Surrogate-model predictions

Q: What does estimated HSE06 give for one Li atom in an interstitial position as a nearest neighbour of the C_O substitutional defect in α-quartz SiO2 (remark: shallow levels aren't counted)?
A: The E(+3/+2) − E_VBM is 1.06 eV.

Q: What does estimated HSE06 give for a complex of K in place of one Hf atom and Li at a Hf site in Hf0.5Zr0.5O2 in hafnia's polar orthorhombic form, with Hf and Zr in alternate (001) planes (remark: shallow levels aren't counted)?
A: The -2/-4 thermodynamic level (from VBM) is 2 eV.

Q: What does ML-HSE06 give for one Al atom in place of a host Si atom next to one Re atom in place of a host Si atom in hafnon (HfSiO4) (remark: shallow levels aren't counted)?
A: The (-2/-3) level measured from the valence band maximum is 6.72 eV.

Task: estimate the surrogate HSE06 result for C on Hf's site next to interstitial Mn in monoclinic HfO2 (remark: shallow levels aren't counted).
Answer: energy of the -2/-3 transition above the valence band top 4.51 eV

Q: What does estimated HSE06 give for the nearest-neighbour configuration of the Si_O substitutional defect and one Be atom in place of a host Al atom in α-Al2O3 (remark: shallow levels aren't counted)?
A: The transition level above valence band (+3/+1) is 3.15 eV.

Q: What does surrogate HSE06 give for a defect pair of vanadium at an interstitial site and an Al-on-Si substitution in 4H-SiC (remark: shallow levels aren't counted)?
A: The E(+/0) - E_VBM is 1.97 eV.

Q: What does estimated HSE06 give for C on the N site next to Ni replacing an Al atom in wurtzite AlN (P63mc) (remark: shallow levels aren't counted)?
A: The energy of the -1/-2 transition above the valence band top is 2.91 eV.

Task: estimate the ML-predicted HSE06 result for C on N's site next to Y on Ga's site in wurtzite GaN (remark: shallow levels aren't counted).
Answer: energy of the 0/-1 transition above the valence band top 1.4 eV

Q: What does ML-predicted HSE06 give for a manganese interstitial beside zinc replacing an yttrium atom in bixbyite Y2O3 (remark: shallow levels aren't counted)?
A: The transition level for +4/+3 relative to the VBM is 0.14 eV.

Task: estimate the estimated HSE06 result for tellurium on the sulfur site next to a manganese atom at an interstitial site in 2H-WS2 (P63/mmc) (remark: shallow levels aren't counted).
Answer: position of the +2/+1 level above the VBM 0.64 eV

Task: estimate the ML-HSE06 result for Lu at a Si site paired with S on the O site in Si2N2O (Cmc21) (remark: shallow levels aren't counted).
Answer: location of ε(+1/0) above the valence band edge 1.63 eV

Q: What does ML-estimated HSE06 give for the Ca_Mg-Cu_i complex in periclase (MgO) (remark: shallow levels aren't counted)?
A: The transition level above valence band (+1/-1) is 5.71 eV.

Task: estimate the estimated HSE06 result for the Ca_Be-Cr_i complex in bromellite (BeO) (remark: shallow levels aren't counted).
Answer: (-1/-2) level measured from the valence band maximum 8.4 eV

Q: What does ML-predicted HSE06 give for the F_O-Ni_i complex in monoclinic Ga2O3 (remark: shallow levels aren't counted)?
A: The +3/+2 level relative to the VBM is 2.03 eV.

Task: estimate the ML-HSE06 result for the first-neighbour pair formed by the C interstitial and one Sc atom in place of a host Ce atom in ceria (CeO2) (Fm-3m) (remark: shallow levels aren't counted).
Answer: +1/-1 charge-state transition energy above the VBM 2.87 eV

Q: What does ML-HSE06 give for the Ca_Zn-Se_O pair in InGaZnO4 (P2/m) (an ordered alloy) (remark: shallow levels aren't counted)?
A: The +1/0 level relative to the VBM is 1.05 eV.

Task: estimate the surrogate HSE06 result for the Cl_C-P_C complex in cubic diamond (C) (remark: shallow levels aren't counted).
Answer: thermodynamic +1/0 level above the valence band 2.96 eV

Task: estimate the estimated HSE06 result for an extra, interstitial Ni atom beside a missing Si atom in Si-I (remark: shallow levels aren't counted).
Answer: -1/-2 charge-state transition energy above the VBM 0.97 eV

Q: What does ML-HSE06 give for As on O's site next to Cl on O's site in wurtzite ZnO (remark: shallow levels aren't counted)?
A: The transition level above valence band (+1/0) is 1.26 eV.

Q: What does estimated HSE06 give for a Fe_i interstitial beside a Cu_i interstitial in zinc-blende GaAs (remark: shallow levels aren't counted)?
A: The transition level for +1/-1 relative to the VBM is 1.28 eV.

Task: estimate the ML-predicted HSE06 result for a missing In atom next to an extra, interstitial Fe atom in bixbyite In2O3 (Ia-3) (remark: shallow levels aren't counted).
Answer: +1/-1 level, VBM-referenced 1.69 eV

Q: What does ML-estimated HSE06 give for substitutional Al on the Sn sublattice next to an extra, interstitial F atom in rutile SnO2 (remark: shallow levels aren't counted)?
A: The energy of the 0/-1 transition above the valence band top is 1.13 eV.

Q: What does ML-predicted HSE06 give for P on N's site next to P on Si's site in β-Si3N4 (remark: shallow levels aren't counted)?
A: The -1/-3 level, VBM-referenced is 4.96 eV.

Q: What does ML-predicted HSE06 give for a complex of a Li atom occupying a Ca site and Te on the F site in fluorite CaF2 (remark: shallow levels aren't counted)?
A: The ε(+4/+3) referenced to the valence band edge is 1.42 eV.

Task: estimate the surrogate HSE06 result for a nearest-neighbor pair of W on the Mo site and substitutional Ti on the Mo sublattice in 2H-MoS2 (P63/mmc) (remark: shallow levels aren't counted).
Answer: transition level for -1/-2 relative to the VBM 0.66 eV

Q: What does ML-estimated HSE06 give for a single W atom replacing B paired with an extra F atom between lattice sites at nearest-neighbour distance in hexagonal BN (remark: shallow levels aren't counted)?
A: The transition level for +2/+1 relative to the VBM is 0.92 eV.

Task: estimate the ML-predicted HSE06 result for a nearest-neighbor pair of Zr in place of one Sn atom and K on the Sn site in α-SnO (P4/nmm) (remark: shallow levels aren't counted).
Answer: ε(0/-1) above the valence band maximum 0.14 eV

Q: What does ML-HSE06 give for a nearest-neighbor pair of interstitial N and Cd replacing a Ge atom in rutile GeO2 (remark: shallow levels aren't counted)?
A: The E(-2/-3) − E_VBM is 3.64 eV.

Q: What does estimated HSE06 give for Na on W's site next to O on Se's site in bulk 2H-WSe2 (remark: shallow levels aren't counted)?
A: The -2/-3 ionization level above the VBM is 1.14 eV.

Q: What does estimated HSE06 give for a complex of substitutional fluorine on the germanium sublattice and a sodium atom at an interstitial site in zinc-blende SiGe (F-43m) (an ordered alloy) (remark: shallow levels aren't counted)?
A: The thermodynamic +1/0 level above the valence band is 0.43 eV.

Task: estimate the ML-estimated HSE06 result for the Si-on-Zr substitution next to the Te_O substitutional defect in monoclinic ZrO2 (remark: shallow levels aren't counted).
Answer: E(+4/+2) − E_VBM 1.39 eV